Machine-learning estimates, not calculations

ZnS (space group F-43m), diffusing La interstitials with charge +3, zinc-blende by ML-estimated r2SCAN => rate-limiting migration barrier 1.29 eV
GaN (space group P63mc), Ru interstitial carrying total charge +1, wurtzite by ML-r2SCAN => kinetic barrier to long-range diffusion 1.34 eV
4H-SiC, O in interstitial configuration, q = +2 by ML-HSE06 => long-range migration barrier 3.25 eV
ZrSiO4 (space group I41/amd), As migration by the interstitial mechanism, zircon-type, charge +1 by surrogate r2SCAN => energy barrier for diffusion (excluding formation) 0.64 eV
Ga2O3 (space group C2/m), vacancy-mediated La diffusion, β-phase, on Ga's site, paired with a vacancy of Ga, charge -3 by surrogate r2SCAN => long-range migration barrier 2.49 eV
ZnSe (space group F-43m), interstitially diffusing W in the +4 charge state, zinc-blende by ML-estimated r2SCAN => energy barrier for diffusion (excluding formation) 1.53 eV
zinc-blende ZnTe, Hf atom at an interstitial site [0] by ML-estimated r2SCAN => diffusion barrier 1.42 eV
TiO2, W_int with charge +3, anatase by ML-estimated HSE06 => migration enthalpy 1.96 eV
ZrO2 (space group P42/nmc), gallium migration by the interstitial mechanism, tetragonal, charge +1 by estimated HSE06 => activation energy for migration 1.56 eV
SrTiO3 (space group I4/mcm), interstitial Bi in the +1 charge state, tetragonal by estimated r2SCAN => activation energy for migration 1.14 eV
GaAs (space group F-43m), O_As + V_As complex carrying total charge -2, zinc-blende by ML-estimated HSE06 => hopping barrier for long-range diffusion 2.86 eV
HfO2, -1 state of Cu_i, monoclinic by ML-predicted r2SCAN => migration barrier 2.02 eV
zinc-blende CdTe, interstitial Ru in charge state +3 by surrogate r2SCAN => diffusion barrier 0.92 eV